{"formula": "CaTiS3", "sg": "Imma", "case": "Ca vacancy", "xc": "ML-r²SCAN with HSE06 band edges", "remark": "further charges may be stable", "transition level above valence band (0/-1) [eV]": 0.15}
{"formula": "CoNiPt₂", "sg": "I4/mmm", "case": "(112) facet", "xc": "ML-RPBE", "adsorption energy of N by RPBE [eV]": 0.38}
{"formula": "Cd2Si2Sb3P", "sg": "C2", "case": "P vacancy", "xc": "ML-hybrid DFT (HSE06)", "remark": "further charges may be stable", "transition level above valence band (0/-1) [eV]": 0.38}
{"formula": "BiInTe₂", "sg": "R3m", "case": "at 300 K", "xc": "ML-r²SCAN+rVV10", "isotopically pure lattice thermal conductivity [W/(m K)]": 0.82}